Machine-learning estimates, not calculations

Cmcm BaPd (010)/Fm-3m Mg2Si (110); ML-r2SCAN+rVV10 (remark: this method failed a lab check: work of separation); work of separation W_sep: 0.97 J m-2
Fm-3m Pt(110) on Fm-3m Li2O(111); ML-r2SCAN+rVV10 (remark: this method failed a lab check: work of separation); work of separation W_sep: 1.47 J m-2
Pm-3n W (100)/P21/m Zn3Mo2O9 (101); ML-r2SCAN+rVV10 (remark: this method failed a lab check: work of separation); work of separation W_sep: 2.03 J m-2
Fm-3m Co (111)/P4/mmm MnPt (001); ML-r2SCAN+rVV10; work of separation W_sep: 4.44 J m-2